Rough figures, taken from calculations and perturbed at random

{"compound": "monoclinic HfO2", "system": "In at a site normally held by Hf adjacent to Mg occupying one Hf site", "method": "approximate HSE06", "remark": "the host may rearrange around In_Hf–Mg_Hf(+2); the host may rearrange around In_Hf(+1); the host may rearrange around Mg_Hf(+1)", "binding energy of the pair in charge state +2 [eV]": 1.11}
{"compound": "zinc-blende GaAs", "system": "vacancy-assisted B on Ga sites (with V_Ga), q = -3", "method": "approximate r2SCAN", "migration enthalpy (in all three dimensions) [eV]": 3.22}